Learned estimates of DFT results for known or invented materials.

We ran ML-r2SCAN+rVV10 on the (100) surface plane of P2SiZn (P-4m2, tetragonal) and found that its γ_surf is 1.12 J/m^2.
We ran ML-r2SCAN meta-GGA on the interface between Ti3Be and HfO2, interfacial oxygen 7 nm⁻² (remark: a learned potential made the glass) and found that its unrelaxed work of adhesion is 3.43 J/m^2.
When NbFe6Ga5 (I4/mcm) is calculated with ML-r2SCAN meta-GGA, the unscreened plasma frequency is 2.25 eV.
We ran ML-r2SCAN+rVV10 on As4Si3 (I-42m, tetragonal) and found that its modulus of rigidity is 44.7 GPa.